Estimates for ideal, clean interfaces

crystal, functional, remark, work of separation W_sep [J/m2]
monoclinic MoO2(010) on top of YAg(110), ML-r²SCAN+rVV10, -, 2.58
body-centered cubic W(100) on top of YZn(110), ML-r²SCAN+rVV10, -, 3.84
interface between Ca(001) and HfO2(100) (polar orthorhombic hafnia type), ML-r²SCAN+rVV10, this method failed a lab check: a work of adhesion's change between two substrates, 1.53
P63mc CdBr2(0001) [4H polytype] on P-3m1 SrMg2As2(0001), ML-r²SCAN+rVV10, -, 0.27